| Crystal | Symmetry | Method | Remark | Result |
|---|---|---|---|---|
| Y5Cu2Sb | No. 58 | ML-r2SCAN | - | plasma frequency 1.6 eV |
| Ni5ZnHg3 | No. 65 | ML-r2SCAN | - | predicted energy gap 0.0 eV |
| BaHf0.5Ti0.5O3/KTaO3 interface, pseudomorphic on BaSn0.5Ge0.5O3(001) | - | an ML model of a dielectric-dependent hybrid with spin–orbit coupling | this method failed a lab check | conduction-band edge of KTaO3 above that of BaHf0.5Ti0.5O3 -0.5 eV |
| GaAs0.5Sb0.5/AlAs0.25P0.75 interface, pseudomorphic on GaAs(001) | - | ML-HSE06 with spin–orbit coupling | this method failed a lab check | conduction-band edge of AlAs0.25P0.75 above that of GaAs0.5Sb0.5 -0.4 eV |
| R-3m RbNdSe2(10-11) on Pna21 CdP2(100) | - | ML-r2SCAN+rVV10 with HSE06 band edges | 4f levels left out | valence-band edge of RbNdSe2 above that of CdP2 -0.8 eV |
| Cs4YbVF11 | No. 43 | ML-r2SCAN | - | bulk modulus 28 GPa |
| La12Ni6Al | Im-3 | ML-r2SCAN | - | E_f -0.2 eV/atom |
| TiAlSe3 | No. 121 | ML-r2SCAN | - | bulk modulus 41 GPa |